Neural-network predictions for real and hypothetical materials:

We ran ML-r2SCAN+rVV10 on CoSe5 (Cmcm, #63) and found that its imaginary part of the dielectric constant due to interband transitions at 1.25 eV is 25.